Estimated by a model fitted to DFT

{"formula": "corundum (Al₂O₃)", "case": "Sc on the Al site complexed with Fe on the Al site", "xc": "estimated DFT-HSE06", "pair binding energy for Fe(Al)⁰ + Sc(Al)⁰ -> (Fe(Al)-Sc(Al))⁰ (positive = bound) [eV]": 0.14}
{"formula": "hexagonal SiC", "sg": "P6₃mc, No. 186", "case": "Nb hopping between interstitial positions, 4H, neutral charge state", "xc": "ML-estimated DFT-HSE06", "migration barrier [eV]": 2.47}
{"formula": "cubic GaP", "sg": "F4̄3m, No. 216", "case": "Re hopping between interstitial positions, zinc-blende, 2+ charge state", "xc": "surrogate DFT-HSE06", "migration barrier [eV]": 1.46}
{"formula": "cubic Ir", "sg": "Fm3̄m, No. 225", "case": "vacancy-mediated Ga diffusion on the Ir sublattice, fcc", "xc": "ML-DFT-r2SCAN", "migration barrier [eV]": 2.37}
{"formula": "alpha-quartz GeO₂", "sg": "P3₁21, No. 152", "case": "H interstitial complexed with Ta on the Ge site", "xc": "estimated DFT-HSE06", "pair binding energy for Ta(Ge)⁺ + Hᵢ⁺ -> (Ta(Ge)-Hᵢ)²⁺ (positive = bound) [eV]": -0.63}
{"formula": "rutile SnO2", "sg": "P42/mnm", "case": "Se on O's site next to interstitial Cu", "xc": "estimated DFT-HSE06", "pair binding energy for Se(O)⁰ + Cuᵢ²⁺ -> (Se(O)-Cuᵢ)²⁺ (positive = bound) [eV]": 0.4}
{"formula": "wurtzite GaN", "sg": "P63mc", "case": "Sc on Ga's site next to interstitial Co", "xc": "ML-predicted DFT-HSE06", "remark": "shallow levels aren't counted", "(+/2+) thermodynamic transition level above the valence band edge [eV]": 1.33}
{"formula": "cubic InP", "sg": "F4̄3m, No. 216", "case": "Ga on the P site complexed with C on the P site", "xc": "surrogate DFT-HSE06", "remark": "shallow levels aren't counted", "(+/3+) thermodynamic transition level above the valence band edge [eV]": 0.31}
{"formula": "monoclinic HfO₂", "sg": "P2₁/c, No. 14", "case": "Ca on the Hf site complexed with Be on the Hf site", "xc": "ML-DFT-HSE06", "pair binding energy for Be(Hf)⁰ + Ca(Hf)²⁻ -> (Be(Hf)-Ca(Hf))²⁻ (positive = bound) [eV]": 1.37}
{"formula": "wurtzite BeO", "sg": "P63mc", "case": "Be on O's site next to W on Be's site", "xc": "surrogate DFT-HSE06", "remark": "shallow levels aren't counted", "(4−/3−) thermodynamic transition level above the valence band edge [eV]": 9.13}
{"formula": "rhombohedral AlLaO₃", "sg": "R3̄c, No. 167", "case": "C interstitial complexed with S on the O site", "xc": "estimated DFT-HSE06", "pair binding energy for neutral defects (positive = bound) [eV]": 0.51}
{"formula": "AlN", "sg": "P63mc", "case": "Hf migration by the vacancy mechanism, wurtzite, on Al's site, paired with a vacancy of Al, charge -2", "xc": "ML-predicted DFT-r2SCAN", "migration barrier [eV]": 2.75}
{"formula": "zinc-blende GaSb", "sg": "F-43m", "case": "Mg on Ga's site next to interstitial Ni", "xc": "ML-estimated DFT-HSE06", "remark": "shallow levels aren't counted", "(−/0) thermodynamic transition level below the conduction band edge [eV]": 0.66}
{"formula": "wurtzite ZnO", "sg": "P6₃mc, No. 186", "case": "vacancy on the O sublattice complexed with Sc on the Zn site", "xc": "estimated DFT-HSE06", "remark": "shallow levels aren't counted", "(+/3+) thermodynamic transition level above the valence band edge [eV]": 1.19}
{"formula": "C-type Y₂O₃", "case": "Ta on the Y site complexed with Ta on the Y site", "xc": "ML-estimated DFT-HSE06", "remark": "shallow levels aren't counted", "(3+/4+) thermodynamic transition level above the valence band edge [eV]": 3.88}
{"formula": "2H-WSe2", "sg": "P63/mmc", "case": "interstitial H next to interstitial Li", "xc": "ML-estimated DFT-HSE06", "remark": "shallow levels aren't counted", "(+/2+) thermodynamic transition level above the valence band edge [eV]": 0.81}